Estimated by a model fitted to DFT

compound; method; remark; work of separation [J/m²]
Pm-3m BaMoO3(110) on Fm-3m Al(100); ML-r2SCAN+rVV10; -; 1.7
film of Cu₃Au(100) [Pm3̄m] on Sn(100) [I4₁/amd]; ML-r2SCAN+rVV10; -; 2.2
W(110) bonded to V₂C(110); ML-r2SCAN+rVV10; this method has passed no lab check, and failed one on pairs that react; 4.8
film of ZnAl₂Te₄(100) [I4̄] on InAs(100) [F4̄3m]; ML-r2SCAN+rVV10; -; 0.9
film of YH₂(111) [Fm3̄m] on Bi₂Ir₂O₇(111) [Fd3̄m]; ML-r2SCAN+rVV10; -; 3.7
film of NbRu(110) [P4/mmm] on TaSe₃(001) [P2₁/m]; ML-r2SCAN+rVV10; -; 2.2
film of NbB(111) [Cmcm] on BaO(100) [Fm3̄m]; ML-r2SCAN+rVV10; this method failed a lab check: work of separation; 1.3
P63/mmc Ru(0001) on P-3m1 Ba3MgNb2O9(11-20); ML-r2SCAN+rVV10; this method failed a lab check: work of separation; 1.5
Ti(0001) on MoB2(10−14) (rhombohedral MoB2 structure); ML-r2SCAN+rVV10; this method has passed no lab check, and failed one on pairs that react; 5.4
film of La(0001) [P6₃/mmc] on SrAg₅(112̄1) [P6/mmm]; ML-r2SCAN+rVV10; -; 1.9
film of IrGe₄(0001) [P3₁21] on SrBiO₃(011) [P2₁/c]; ML-r2SCAN+rVV10; this method failed a lab check: work of separation; 1.6
P63/mmc Nb2GaC(0001) on F-43m CuI(110); ML-r2SCAN+rVV10; this method failed a lab check: work of separation; 2
P6/mmm LaGa2(0001) on I4/mmm Cs2HgO2(101); ML-r2SCAN+rVV10; this method failed a lab check: work of separation; 2
film of HfIr₃(111) [Pm3̄m] on V₂AlC(0001) [P6₃/mmc]; ML-r2SCAN+rVV10; -; 6.6
Ca(001) bonded to RuSi(110); ML-r2SCAN+rVV10; this method has passed no lab check, and failed one on pairs that react; 2.1
film of Na(111) [Im3̄m] on FeRh(100) [Pm3̄m]; ML-r2SCAN+rVV10; -; 1.8
film of Al(111) [Fm3̄m] on NbGa₃(101) [I4/mmm]; ML-r2SCAN+rVV10; -; 2.5
film of PtCoO₂(011̄2) [R3̄m] on HfTe₂(0001) [P3̄m1]; ML-r2SCAN+rVV10; -; 0.6
film of CoPt(100) [P4/mmm] on PtAl(110) [P2₁3]; ML-r2SCAN+rVV10; -; 3.7
Fm-3m LiI(110) on Fm-3m SnF3(110); ML-r2SCAN+rVV10; -; 0.3
film of LuPd(100) [Pm3̄m] on AlF₃(011̄2) [R3̄c]; ML-r2SCAN+rVV10; this method failed a lab check: work of separation; 1.3
film of Te(101̄0) [P3₁21] on Sr₂NI(101̄4) [R3̄m]; ML-r2SCAN+rVV10; -; 0.6
film of FeAl₃Si₂(100) [Pbcn] on Ti₂AlC(0001) [P6₃/mmc]; ML-r2SCAN+rVV10; -; 3.7
film of MoTe₂(0001) [P6₃/mmc] on SrMg₂Sb₂(0001) [P3̄m1]; ML-r2SCAN+rVV10; -; 0.4
film of GaN(101̄0) [P6₃mc] on ZnO₂H₂(001) [P2₁2₁2₁]; ML-r2SCAN+rVV10; -; 1.9
film of TlInTe₂(110) [I4/mcm] on CaO(100) [Fm3̄m]; ML-r2SCAN+rVV10; -; 0.4
film of RuAl(110) [Pm3̄m] on Pb(100) [Fm3̄m]; ML-r2SCAN+rVV10; -; 2.2
film of MgSe₂(100) [Pa3̄] on NdOCl(001) [P4/nmm]; ML-r2SCAN+rVV10; -; 0.3
film of Y₂Ti₂O₇(110) [Fd3̄m] on LiZnP(110) [F4̄3m]; ML-r2SCAN+rVV10; -; 0.7
R-3m SnSb2Te4(0001) on Fd-3m Si(110); ML-r2SCAN+rVV10; -; 0.7
film of ZrGe(110) [Pnma] on Fe₃O₄(100) [Fd3̄m]; ML-r2SCAN+rVV10; -; 1.9
film of Si(111) [Fd3̄m] on Rb₂Se(111) [Fm3̄m]; ML-r2SCAN+rVV10; -; 0.5